Task: estimate the ML-r2SCAN meta-GGA result for orthorhombic TaRh2 (space group Cmmm, #65) (remark: probably metallic, and in good metals electrons carry most of the heat).
Answer: minimum lattice thermal conductivity κ_min 1.00 W/(m·K)

Q: What does ML-r2SCAN meta-GGA give for orthorhombic MnFeCo3B4W2 (space group Immm, #71) (remark: probably metallic, and in good metals electrons carry most of the heat)?
A: The minimum lattice thermal conductivity κ_min is 1.77 W/(m·K).

Q: What does ML-r²SCAN+rVV10 give for triclinic Sm10H18Cl2O6Zn2 (space group P-1, #2)?
A: The minimum lattice thermal conductivity κ_min is 0.97 W/(m·K).

Task: estimate the ML-r2SCAN meta-GGA result for tetragonal Mn3Sn4PO8F4 (space group P4mm, #99).
Answer: minimum lattice thermal conductivity κ_min 0.85 W/(m·K)

Q: What does ML-r2SCAN meta-GGA give for tetragonal Mn2SnB2 (space group P4/mbm, #127) (remark: probably metallic, and in good metals electrons carry most of the heat)?
A: The minimum lattice thermal conductivity κ_min is 1.38 W/(m·K).

Task: estimate the ML-r2SCAN meta-GGA result for perovskite HoGaO3.
Answer: minimum lattice thermal conductivity κ_min 1.46 W/(m·K)

Q: What does ML-r2SCAN meta-GGA give for tetragonal Sr2Al4As3O2 (space group I4/mmm, #139) (remark: probably metallic, and in good metals electrons carry most of the heat)?
A: The minimum lattice thermal conductivity κ_min is 0.88 W/(m·K).

Task: estimate the ML-r²SCAN+U result for monoclinic Na3Cu2AsO6 (space group C2/m, #12).
Answer: minimum lattice thermal conductivity κ_min 1.57 W/(m·K)

Task: estimate the ML-r2SCAN meta-GGA result for InNb2F11 (space group P1).
Answer: minimum lattice thermal conductivity κ_min 0.430 W/(m·K)

Q: What does ML-r²SCAN+rVV10 give for monoclinic Ba2Sn2Rh3Br2 (space group P21/c, #14) (remark: probably metallic, and in good metals electrons carry most of the heat)?
A: The minimum lattice thermal conductivity κ_min is 0.428 W/(m·K).

Q: What does ML-r2SCAN meta-GGA give for Ca2CuRh3Al4 (space group P-4m2) (remark: probably metallic, and in good metals electrons carry most of the heat)?
A: The minimum lattice thermal conductivity κ_min is 0.768 W/(m·K).

Task: estimate the ML-r2SCAN meta-GGA result for orthorhombic Ca2PdPt2 (space group Immm, #71) (remark: probably metallic, and in good metals electrons carry most of the heat).
Answer: minimum lattice thermal conductivity κ_min 0.572 W/(m·K)

Q: What does ML-r2SCAN meta-GGA give for V3Nb2B6 (space group Cmmm) (remark: probably metallic, and in good metals electrons carry most of the heat)?
A: The minimum lattice thermal conductivity κ_min is 2.68 W/(m·K).

Task: estimate the ML-r2SCAN meta-GGA result for monoclinic Al4Ir5 (space group P2, #3) (remark: probably metallic, and in good metals electrons carry most of the heat).
Answer: minimum lattice thermal conductivity κ_min 1.05 W/(m·K)

Q: What does ML-r2SCAN meta-GGA give for trigonal Y3Zn7Ga6AgAu12 (space group P3121, #152) (remark: probably metallic, and in good metals electrons carry most of the heat)?
A: The minimum lattice thermal conductivity κ_min is 0.512 W/(m·K).

Task: estimate the ML-r2SCAN meta-GGA result for rhombohedral YSc24In3Ge3F9 (space group R-3m, #166) (remark: probably metallic, and in good metals electrons carry most of the heat).
Answer: minimum lattice thermal conductivity κ_min 0.94 W/(m·K)